compound	space group	functional	maximum theoretical PV efficiency for a 0.5-micrometer-thick absorber (direct absorption only) [%]
calcium digermanide	Pnma	ML-r²SCAN shifted to the HSE06 gap	13.6
C8H7Ba2O6V	Cc	ML-r²SCAN+rVV10 shifted to the HSE06 gap	0.4